# Properties predicted by machine learning (not first-principles results)

| Formula | Space group | System | Method | c-axis phonon thermal conductivity k_ph [W m-1 K-1] |
|---|---|---|---|---|
| Ca12AsP3C12 | No. 63 | temp. 300 K | ML-DFT-r2SCAN | 2.39 |
| C4H10INO | No. 14 | temp. 300 K | ML-DFT-r2SCAN | 1.03 |